Machine-learning estimates, not calculations

We ran ML-r2SCAN on Li on the Ga site paired with a Ga vacancy [-5] in GaAs (zinc-blende) and found that its energy barrier for diffusion (excluding formation) is 1.76 eV. We ran surrogate HSE06 on a bismuth atom occupying a carbon site next to fluorine in place of one carbon atom in 4H-SiC (remark: shallow levels aren't counted) and found that its ε(+2/0) referenced to the valence band edge is 2.18 eV. We ran ML-predicted HSE06 on the Fe_i defect directly beside C at an interstitial site in zinc-blende AlAs (F-43m) and found that its binding energy (positive if they attract) (C_i(-2) + Fe_i(0) → C_i–Fe_i(-2)) is 0.82 eV. When As on Si's site next to interstitial vanadium (V, which isn't a vacancy) in diamond cubic Si (Fd-3m) is calculated with estimated DFT-HSE06 (remark: shallow levels aren't counted), the donor level (+1/0) above Ev is 0.82 eV. We ran ML-estimated HSE06 on interstitial H paired with a Na interstitial in B1 MgO (remark: shallow levels aren't counted) and found that its depth of the +2/0 level below the CBM is 2.21 eV. When Te at a P site beside Be in place of one In atom in zinc-blende InP is calculated with ML-HSE06, the complex binding energy for total charge 0 is 0.64 eV. When interstitial Cl and an interstitial Fe atom side by side in cubic In2O3 is calculated with ML-estimated HSE06, the neutral-state association energy is 0.33 eV. We ran surrogate HSE06 on Y substituting for Si next to a K interstitial in α-quartz SiO2 (P3221) and found that its binding energy of the complex formed via Y_Si(+1) + K_i(+1) → Y_Si–K_i(+2) is 0.33 eV. When the 0 state of interstitial Ar in ZrO2 (P42/nmc) (tetragonal) is calculated with ML-estimated HSE06, the kinetic barrier to long-range diffusion is 1.4 eV. When Fe on Hf's site next to Ta on Hf's site in polar orthorhombic HfO2 is calculated with ML-HSE06, the binding energy with pair and constituents neutral is 3.59 eV. When Si replacing a Ga atom paired with interstitial Mn in wurtzite GaN is calculated with ML-estimated HSE06, the charge-conserving binding energy for Si_Ga(+1) + Mn_i(0) → Si_Ga–Mn_i(+1) is 0.14 eV. We ran ML-estimated HSE06 on a nearest-neighbor pair of an extra, interstitial hydrogen atom and substitutional niobium on the aluminum sublattice in alpha-Al2O3 (R-3c) (remark: shallow levels aren't counted) and found that its transition level for +2/+1 relative to the VBM is 3.62 eV.